Estimated by a model fitted to DFT

* Im$\bar{3}$m Cr(100)/P4/nmm BiOI(001) stack: estimated r²SCAN+rVV10 (remark: this method failed a lab check: work of separation) interface separation energy 0.47 J/m2
* P6/mmm TaB$_2$(0001)/P2$_1$/c Pd$_7$Se$_2$(10$\bar{1}$) stack: estimated r²SCAN+rVV10 interface separation energy 4.57 J/m2
* R$\bar{3}$m Bi(0001)/I4/mcm TlInSe$_2$(100) stack: estimated r²SCAN+rVV10 (remark: this method failed a lab check: work of separation) interface separation energy 0.29 J/m2
* P2$_1$/m ZrSe$_3$(001)/P$\bar{4}$m2 Ga$_2$AsP(112) [zincblende (110)] stack: estimated r²SCAN+rVV10 interface separation energy 0.36 J/m2
* I$\bar{4}$2d CuAlS$_2$(110)/F$\bar{4}$3m InAs(110) stack: estimated r²SCAN+rVV10 interface separation energy 0.49 J/m2
* I4/mmm Y$_2$BiO$_2$(101)/Cmc2$_1$ Zn$_2$PN$_3$(100) stack: estimated r²SCAN+rVV10 (remark: this method failed a lab check: work of separation) interface separation energy 1.51 J/m2
* P6$_3$/mmc Sr(10$\bar{1}$0)/Pnma TiB(001) stack: estimated r²SCAN+rVV10 interface separation energy 1.89 J/m2
* I4/mmm Pt$_2$Si(101)/Fm$\bar{3}$m Pb(111) stack: estimated r²SCAN+rVV10 interface separation energy 1.92 J/m2
* I4$_1$/a SrWO$_4$(112)/Cmcm La$_3$TaO$_7$(110) stack: estimated r²SCAN+rVV10 interface separation energy 1.34 J/m2
* I4$_1$/a CaWO$_4$(112)/Pnma GeS(100) stack: estimated r²SCAN+rVV10 interface separation energy 0.28 J/m2
* P$\bar{3}$m1 Ag$_2$F(10$\bar{1}$0)/F$\bar{4}$3m BeS(110) stack: estimated r²SCAN+rVV10 (remark: this method failed a lab check: work of separation) interface separation energy 1.09 J/m2
* R-3c Fe2O3(10-11) on Fm-3m CaO(100): estimated r²SCAN+rVV10 interface separation energy 1.31 J/m2
* Cmce Ga(100)/Cmcm YGe(010) stack: estimated r²SCAN+rVV10 interface separation energy 1.91 J/m2
* C2/c Cu$_6$Sn$_5$(110)/I4$_1$/amd YSi$_2$(001) stack: estimated r²SCAN+rVV10 interface separation energy 2.08 J/m2
* R$\bar{3}$m Sb$_2$Te$_2$Se(0001)/I4/mcm RbN$_3$(100) stack: estimated r²SCAN+rVV10 interface separation energy 0.24 J/m2
* P4/mmm FePt(001)/Cmcm YSi(001) stack: estimated r²SCAN+rVV10 interface separation energy 3.46 J/m2